Estimated by a model fitted to DFT

Formula	Space group	Case	Method	Result
ZrHfO<sub>4</sub>	Pc	complex of Zr-site La and Hf-site Na, an ordered alloy	surrogate DFT-HSE06	binding energy of the complex (La<sub>Zr</sub><sup>-</sup> + Na<sub>Hf</sub><sup>-</sup> ⇌ (La<sub>Zr</sub>-Na<sub>Hf</sub>)<sup>2-</sup>, isolated defects minus complex) 0.36 eV
HfO2	Pca21	Na on Hf's site next to interstitial O	ML-estimated DFT-HSE06	binding energy of the complex (Na<sub>Hf</sub><sup>-</sup> + O<sub>i</sub><sup>0</sup> ⇌ (Na<sub>Hf</sub>-O<sub>i</sub>)<sup>-</sup>, isolated defects minus complex) 1.52 eV
cubic Sc<sub>2</sub>O<sub>3</sub>	Ia-3	complex of Sc-site Ba and Sc-site In	ML-predicted DFT-HSE06	binding energy of the complex (neutral defects, isolated defects minus complex) 0.29 eV
4H-SiC	P6<sub>3</sub>mc	complex of Si-site K and Si-site S	ML-estimated DFT-HSE06	binding energy of the complex (K<sub>Si</sub><sup>0</sup> + S<sub>Si</sub><sup>2+</sup> ⇌ (K<sub>Si</sub>-S<sub>Si</sub>)<sup>2+</sup>, isolated defects minus complex) 1.08 eV
low quartz (SiO<sub>2</sub>)	-	complex of the O vacancy and the Li interstitial	ML-estimated DFT-HSE06	binding energy of the complex (V<sub>O</sub><sup>2+</sup> + Li<sub>i</sub><sup>+</sup> ⇌ (V<sub>O</sub>-Li<sub>i</sub>)<sup>3+</sup>, isolated defects minus complex) -1.63 eV
BN	F-43m	complex of B-site Y and the Be interstitial	ML-DFT-HSE06	binding energy of the complex (neutral defects, isolated defects minus complex) 1.01 eV
α-Al<sub>2</sub>O<sub>3</sub>	R-3c	complex of the Cu interstitial and the Cu interstitial	estimated DFT-HSE06	binding energy of the complex (Cu<sub>i</sub><sup>+</sup> + Cu<sub>i</sub><sup>+</sup> ⇌ (Cu<sub>i</sub>-Cu<sub>i</sub>)<sup>2+</sup>, isolated defects minus complex) 0.05 eV
InGaZnO4	P2/m	Li on Zn's site next to Y on Zn's site, an ordered alloy	surrogate DFT-HSE06	binding energy of the complex (neutral defects, isolated defects minus complex) 2.9 eV